Surrogate-model predictions

formula & theory & remark & result \\
\hline
Ti5Al2C3(0001) on top of Ga4GeO8(20-1) & surrogate r2SCAN+rVV10 & this method failed a lab check: work of separation & interface separation energy 3.91 J/m2 \\
Mo5Ge3(110) on top of Sr3GeO(100) & surrogate r2SCAN+rVV10 & this method failed a lab check: work of separation & interface separation energy 1.46 J/m2 \\
Pb(111) on Ti-ended Ti5Si3(0001) (Mn5Si3 structure) & surrogate r2SCAN+rVV10 & this method has passed no lab check, and failed one on pairs that react & work of interfacial separation per unit area 1.94 J/m2 \\
CrO2(101) on top of Ag(111) & surrogate r2SCAN+rVV10 & - & interface separation energy 1.5 J/m2 \\
YbSi2(11-20) on top of SrO2(001) & surrogate r2SCAN+rVV10 & this method failed a lab check: work of separation & interface separation energy 1.55 J/m2 \\
CaMg2Bi2(0001) on top of GeSb2Te4(0001) & surrogate r2SCAN+rVV10 & - & interface separation energy 0.4 J/m2 \\
Cu(111) on top of BP(111)B & surrogate r2SCAN+rVV10 & this method failed a lab check: work of separation & interface separation energy 1.97 J/m2 \\
Co2FeAl(110) on top of hexagonal YSi2(10-11) & surrogate r2SCAN+rVV10 & - & interface separation energy 2.87 J/m2 \\
NbAs(001) on top of Nb(111) & surrogate r2SCAN+rVV10 & - & interface separation energy 4.64 J/m2 \\
Pnma ZrGe(001) on P-6m2 TaN(10-10) & surrogate r2SCAN+rVV10 & - & interface separation energy 1.74 J/m2 \\
MoN(11-20) on top of Pt(111) & surrogate r2SCAN+rVV10 & - & interface separation energy 3.89 J/m2 \\
RhTe(10-10) on top of Au2O3(110) & surrogate r2SCAN+rVV10 & this method failed a lab check: work of separation & interface separation energy 2.23 J/m2 \\